Surrogate-model predictions

- HfZrO4 (Pc), one Re atom in place of a host Zr atom immediately neighbouring Ti substituting for Hf, an ordered alloy: surrogate HSE06 reaction energy gain for Re_Zr(+1) + Ti_Hf(0) → Re_Zr–Ti_Hf(+1) 0.12 eV
- ZrSiO4 (I41/amd), vanadium migration by the interstitial mechanism, zircon-type, charge +3: ML-predicted r²SCAN migration barrier 0.59 eV
- wurtzite GaN (P63mc), Y_Ga-Zn_Ga pair: estimated HSE06 binding energy (positive if they attract) (Y_Ga(0) + Zn_Ga(0) → Y_Ga–Zn_Ga(0)) 0.12 eV
- CuAu-I ordered InGaAs2 (P-4m2), Li replacing a Ga atom beside Al in place of one Ga atom, an ordered alloy: surrogate HSE06 energy released by the reaction Al_Ga(0) + Li_Ga(-1) → Al_Ga–Li_Ga(-1) 0.01 eV
- silicon, interstitial Ni atom in the first coordination shell of Pd substituting for Si: estimated HSE06 energy released by the reaction Pd_Si(0) + Ni_i(0) → Pd_Si–Ni_i(0) 0.5 eV
- monoclinic Ga2O3, Ag on Ga's site next to Mo on Ga's site: ML-predicted HSE06 energy released by the reaction Ag_Ga(-2) + Mo_Ga(+2) → Ag_Ga–Mo_Ga(0) 1.73 eV
- zinc-blende GaAs (F-43m), Ca_Ga substitutional defect in the first coordination shell of one Na atom in an interstitial position: ML-estimated HSE06 binding energy in the neutral charge state 1.79 eV
- monoclinic ZrO2, N_i [+1]: estimated r2SCAN kinetic barrier to long-range diffusion 2.23 eV
- HfSiO4 (I41/amd), Cd_Si-P_Si pair: estimated HSE06 binding energy of the +1 complex 0.28 eV
- wurtzite AlN (P63mc), Mg on Al's site next to Mo on Al's site: ML-predicted HSE06 binding energy with pair and constituents neutral 3.31 eV
- wurtzite BeO (P63mc), Ga on Be's site next to interstitial Li: estimated HSE06 (remark: shallow levels aren't counted) position of the +2/0 level above the VBM 6.11 eV
- hexagonal BN, substitutional Sc on the B site and S at a site normally held by N on neighbouring sites: surrogate HSE06 (remark: shallow levels aren't counted) depth of the +1/0 level below the CBM 1.91 eV
- α-quartz SiO2, Sn at a Si site next to an extra, interstitial C atom: surrogate HSE06 charge-neutral pair binding energy 1.06 eV
- crystalline InGaZnO4, with Ga and Zn ordered in rows, Se on O's site next to Y on In's site: ML-HSE06 (remark: shallow levels aren't counted) location of ε(+4/+2) above the valence band edge 0.27 eV
- cubic InP (F-43m), I on P's site next to Re on In's site: surrogate HSE06 reaction energy gain for I_P(0) + Re_In(0) → I_P–Re_In(0) 0.67 eV
- SiGe (F-43m), Co migration by the interstitial mechanism, ordered zinc-blende, charge 0: ML-estimated r2SCAN rate-limiting migration barrier 0.41 eV
- fcc Au, In_Au–V_Au pair: ML-predicted r2SCAN migration barrier 0.87 eV
- cubic diamond (C), nearest-neighbor pair of an O interstitial and an extra, interstitial C atom: ML-HSE06 binding energy of the -2 complex 2.99 eV
- orthorhombic NiSi, substitutional Ba on the Ni sublattice diffusing with a Ni vacancy: ML-estimated r2SCAN migration barrier 2.71 eV
- 4H-SiC (P63mc), Cl_Si-N_C pair: ML-predicted HSE06 (remark: shallow levels aren't counted) charge transition level (+3/+2) below the conduction band minimum 2.85 eV
- rutile SnO2, C on O's site next to N on O's site: ML-HSE06 binding energy of the neutral pair 2.71 eV
- ZnO (P63mc), Br migration by the vacancy mechanism, wurtzite, on O's site, paired with a vacancy of O, charge +3: surrogate r2SCAN migration barrier 1.61 eV
- tungstenite (WS2) (P63/mmc), single Zn atom replacing W directly beside one Se atom in place of a host S atom: ML-estimated HSE06 energy released by the reaction Se_S(0) + Zn_W(-3) → Se_S–Zn_W(-3) -0.01 eV
- alpha-Al2O3 (R-3c), first-neighbour pair formed by one As atom in place of a host O atom and interstitial N: ML-HSE06 binding energy (positive if they attract) (As_O(+2) + N_i(+2) → As_O–N_i(+4)) 1.15 eV